# Approximate values from a learned model for possibly hypothetical materials (not simulated directly)

crystal & space group & case & method & remark & result \\
\hline
SrLa₂Cu₃O₇ & Pbam & - & ML-r²SCAN+U and HSE06 & - & low-frequency dielectric constant 20.0 \\
Rb2NpS3 & C2/m & - & ML-r²SCAN+rVV10 & - & hole effective mass mp* 12.3 m0 \\
B₁₂H₁₆Ag₂N₈ & Fdd2 & - & ML-r²SCAN+rVV10 & - & hole effective mass mp* 5.3 m0 \\
Ca4V5Zn8Pd6Ru5 & Fmm2 & - & ML-r2SCAN meta-GGA & - & formation energy per atom -0.36 eV/atom \\
a-Si₀.₃₉Ga₀.₃Sb₀.₂₈Se₀.₀₃ & - & - & ML-r²SCAN+D3 & a learned potential made the glass & form. energy -0.20 eV/atom \\
KRhF₄ & P3 & - & ML-r2SCAN meta-GGA & - & average electron effective mass 6.4 m0 \\
β-Al₀.₅In₀.₂₅Ga₁.₂₅O₃/β-AlGaO₃ interface (substrate: β-In₀.₂₅Ga₁.₇₅O₃(001)) & - & - & an ML model of a dielectric-dependent hybrid+SOC & this method failed a lab check & barrier height for electrons going from β-Al₀.₅In₀.₂₅Ga₁.₂₅O₃ to β-AlGaO₃ 0.63 eV \\
NaLiTa₂O₆ & Pnma & - & ML-r2SCAN meta-GGA & - & formation energy per atom -2.91 eV/atom \\
Mg₂Ta (001) surface & I4/mmm & - & ML-r2SCAN meta-GGA & - & ΔE_F* (r2SCAN) -2.29 eV \\
LaMg₄Si₂ & Pmmn & La/Mg site exchange, charge: 0 & ML-r2SCAN meta-GGA & - & formation energy of a pair of neighbouring anti-site defects 1.66 eV \\
SrCdOS & P6₃mc & - & ML-r2SCAN meta-GGA & - & estimated E_gap 2.41 eV \\
Sr₄Sn₃O₁₀ (100) surface & Cmce & from the bulk band edges & ML-r²SCAN+U & - & ionization energy 6.03 eV \\
a-S₀.₄Se₀.₃₈As₀.₂₂ & - & - & ML-r²SCAN with HSE06's shift & a learned potential made the glass; this method failed a lab check & estimated Tauc band gap 1.79 eV \\
AlGaSb₂O₈ & R3m & - & ML-r2SCAN meta-GGA & - & estimated E_gap 2.08 eV \\
NbAl₃ (112) surface & I4/mmm & - & ML-RPBE & - & adsorption energy of atomic nitrogen at the GGA-RPBE level -1.06 eV \\
a-Ti₀.₈Zr₀.₂O₂/GaN interface & - & - & ML-r²SCAN with hybrid band edges & a learned potential made the glass; this method failed a lab check & conduction-band offset ΔEc (Ti₀.₈Zr₀.₂O₂ relative to GaN) 0.67 eV \\
HfSn₂O₄ & P2₁/c & - & ML-r²SCAN+rVV10 & - & estimated E_gap 1.78 eV \\
Sr₃PdCu & P2₁/m & - & ML-r2SCAN meta-GGA & - & formation energy per atom -0.24 eV/atom \\
Sr₂TiMoO₆ & P2₁/c & - & ML-r²SCAN+U & - & average electron effective mass 0.86 m0 \\
Sr₂LiIrO₆ & P2₁/c & - & ML-r2SCAN meta-GGA & without LO-TO splitting & highest-frequency Γ mode without LO–TO splitting 745 cm-1 \\
NbNi₃ in contact with 6H-SiC(0001) & - & - & ML-r2SCAN meta-GGA & - & areal energy density of the interface 1.54 J m-2 \\
Cs₂VCl₆ & Immm & - & ML-HSE06 hybrid DFT & - & estimated E_gap 2.11 eV \\
CdVO₃Br & Pnma & for T = 300 K & ML-r2SCAN meta-GGA & - & monoisotopic lattice thermal conductivity 1.48 W/m-K \\
crystalline Nb₃Au/a-HfO₂, with 2 interfacial O atoms per nm² & - & - & ML-r2SCAN meta-GGA & a learned potential made the glass & ideal work of separation with unrelaxed surfaces 3.16 J m-2 \\
TaNi₃Pd₂ & P4mm & - & ML-r2SCAN meta-GGA & - & rigidity modulus 80 GPa \\
SrTiAu3 & Cmmm & (131) surface & ML-RPBE & - & adsorption energy of atomic nitrogen at the GGA-RPBE level -0.98 eV \\
C₆H₈Cl₄N₄Pt & C2/c & - & ML-r²SCAN+rVV10 & - & average electron effective mass 3.4 m0 \\
amorphous Hf54Si35La11 oxynitride with 44% N & - & - & ML-r²SCAN with HSE06's shift & a learned potential made the glass; this method failed a lab check & estimated Tauc band gap 3.81 eV \\
HfOs on CdSe(10-10) & - & - & ML-r2SCAN meta-GGA & - & areal energy density of the interface 0.49 J m-2 \\
CuAl₂PS₂ (114) surface & I4̄m2 & - & ML-r2SCAN meta-GGA & - & γ_surf 0.78 J m-2 \\
a-Al₀.₄₂Si₀.₃Mg₀.₂₈O₁.₅₁ & - & - & ML-r2SCAN meta-GGA & a learned potential made the glass & estimated electronic band gap taking tail states into account 4.15 eV \\
Pb₁₅NiS₄₈ & P1 & - & ML-r²SCAN+rVV10 & - & average electron effective mass 3.6 m0 \\